Estimated by a model fitted to DFT

With estimated r²SCAN+rVV10, we obtain for orthorhombic CdP2(010) with a cubic Au(111) overlayer (remark: this method failed a lab check: work of separation) a work of separation per unit area of 0.96 J m⁻².

With estimated r²SCAN+rVV10, we obtain for NaF(001) with a Zr(0001) overlayer (remark: this method failed a lab check: a work of adhesion's change between two substrates) an interface separation energy of 0.59 J m⁻².

With estimated r²SCAN+rVV10, we obtain for orthorhombic Sr2Ge(001) with a tetragonal MoO2(100) overlayer (remark: this method failed a lab check: work of separation) a work of separation per unit area of 1.52 J m⁻².

With estimated r²SCAN+rVV10, we obtain for orthorhombic Bi2Al4O9(010) with an orthorhombic YFeO3(001) overlayer a work of separation per unit area of 0.89 J m⁻².

With estimated r²SCAN+rVV10, we obtain for Cmcm Fe3Al2Si4(010) on F-43m BN(110) (remark: this method failed a lab check: work of separation) a work of separation per unit area of 2.12 J m⁻².

With estimated r²SCAN+rVV10, we obtain for rhombohedral CuGaO2(01-12) with an orthorhombic Ag3Sn(001) overlayer (remark: this method failed a lab check: work of separation) a work of separation per unit area of 0.81 J m⁻².

With estimated r²SCAN+rVV10, we obtain for cubic Cu(100) with an orthorhombic TiSi(210) overlayer a work of separation per unit area of 3.15 J m⁻².

Calculations on tetragonal TiSb2(110) with a cubic YbPd(110) overlayer with estimated r²SCAN+rVV10 yield a work of separation per unit area of 2.08 J m⁻².

With estimated r²SCAN+rVV10, we obtain for tetragonal NiSi3P4(102) with a cubic ZrO2(110) overlayer a work of separation per unit area of 1.79 J m⁻².

With estimated r²SCAN+rVV10, we obtain for cubic CuI(110) with a tetragonal HfH2(112) overlayer (remark: this method failed a lab check: work of separation) a work of separation per unit area of 1.02 J m⁻².

Calculations on TaN(10-10) [P-6m2] with a tetragonal V8N(110) overlayer with estimated r²SCAN+rVV10 yield a work of separation per unit area of 4.07 J m⁻².

Calculations on Pm-3m NbO(100) on P63cm GdInO3(10-10) with estimated r²SCAN+rVV10 (remark: this method failed a lab check: work of separation) yield a work of separation per unit area of 2.47 J m⁻².

With estimated r²SCAN+rVV10, we obtain for orthorhombic Si2N2O(010) with a tetragonal Ta2Si(112) overlayer (remark: this method failed a lab check: work of separation) a work of separation per unit area of 3 J m⁻².

With estimated r²SCAN+rVV10, we obtain for I4/mmm TiAl3(101) on P4/nmm HfSiS(001) a work of separation per unit area of 1.3 J m⁻².

With estimated r²SCAN+rVV10, we obtain for I4/mmm TiAl3(001) on I41/amd NbBO4(110) (remark: this method failed a lab check: work of separation) a work of separation per unit area of 2.24 J m⁻².

Calculations on trigonal CaMg2N2(0001) with a tetragonal WSi2(110) overlayer with estimated r²SCAN+rVV10 (remark: this method failed a lab check: work of separation) yield a work of separation per unit area of 1.54 J m⁻².